Compound; Theory; Remark; Work of separation [J/m²]
I4/mmm Cs2HgO2(001) on Pm-3m CsHgF3(100); ML-r2SCAN+rVV10; this method failed a lab check; 0.93
Im-3m Ta(110) on Pnma Bi2S3(100); ML-r2SCAN+rVV10; this method failed a lab check; 3.19
film of cubic Rb2O(110) on cubic In2O3(100); ML-r2SCAN+rVV10; this method failed a lab check; 1.83
film of 1T'-MoTe2(001) on cubic BaS(100); ML-r2SCAN+rVV10; this method failed a lab check; 0.35
film of hexagonal GaN(11-20) on cubic RbHgF3(110); ML-r2SCAN+rVV10; this method failed a lab check; 1.50
film of WC-type ZrTe(10-10) on hexagonal Ti(10-11), fit 4; ML-r2SCAN+rVV10; this method failed a lab check; 2.38
film of WC-type MoP(0001) on trigonal CaZn2P2(0001); ML-r2SCAN+rVV10; this method failed a lab check; 2.86
film of cubic SrSe(100) on tetragonal MgSiAs2(110); ML-r2SCAN+rVV10; this method failed a lab check; 0.45
film of tetragonal Sn(101) on 1T'-MoTe2(001); ML-r2SCAN+rVV10; this method failed a lab check; 0.47
film of orthorhombic LiC(112) on cubic KHgF3(100); ML-r2SCAN+rVV10; this method failed a lab check; 1.70
film of trigonal MgI2(0001) on tetragonal ZrO2(001); ML-r2SCAN+rVV10; this method failed a lab check; 0.24
Fm-3m Pt(111) on R-3m RbLuSe2(10-14), fit 3; ML-r2SCAN+rVV10; this method failed a lab check; 1.43
P-3m1 PdTe2(0001) on Ia-3 Dy2O3(110); ML-r2SCAN+rVV10; this method failed a lab check; 0.54
Fm-3m Cu(111) on C2/m CuNbO3(110); ML-r2SCAN+rVV10; this method failed a lab check; 1.14
film of trigonal MgCl2(0001) on cubic InSb(111)A; ML-r2SCAN+rVV10; this method failed a lab check; 0.19
film of trigonal SiO2(10-10) on tetragonal BiOBr(001); ML-r2SCAN+rVV10; this method failed a lab check; 0.65